Learned estimates of DFT results for real and hypothetical materials (not calculations):

| crystal | space group | method | static dielectric constant |
|---|---|---|---|
| AsBrSe | Pnma | ML-r²SCAN and r²SCAN+rVV10 | 47.2 |
| AgGaTe2 | I-42d | ML-r2SCAN | 12.3 |
| CuS₂Tb | P2₁/c | ML-r2SCAN | 17.1 |
| Fe₂MnO₅ | C2/c | ML-r²SCAN+U and HSE06 | 22.2 |
| AlS₅ScSr₂ | Cmc2₁ | ML-r²SCAN and r²SCAN+rVV10 | 12.4 |
| CsHICl | Pm | ML-r²SCAN and r²SCAN+rVV10 | 5.70 |
| Ba₃F₂Ga₂O₅ | P6₃mc | ML-r2SCAN | 15.1 |
| Bi₂GeS₄ | R-3m | ML-r²SCAN+rVV10 | 164 |
| N₂O₄SrTaTiTm | P2₁ | ML-HSE06 | 60.6 |
| Ru₂Si₃ | P2₁/c | ML-r2SCAN | 53.1 |
| Cl₃Sc | R-3 | ML-r²SCAN and r²SCAN+rVV10 | 6.6 |
| Li2Mg22N7F25 | P4/mmm | ML-r²SCAN and HSE06 | 9.1 |
| Ba₂LaSe₅Y | Cmc2₁ | ML-r²SCAN and r²SCAN+rVV10 | 14.5 |
| ClFLaSe₂Y | P-1 | ML-r2SCAN | 14.8 |
| CrCu₂Mg₂NaO₁₆V₄ | C2/m | ML-r²SCAN+U, with HSE06's ε∞ | 11.1 |
| Ag2ZnSnS4 | Pmn21 | ML-r²SCAN and r²SCAN+rVV10 | 9.3 |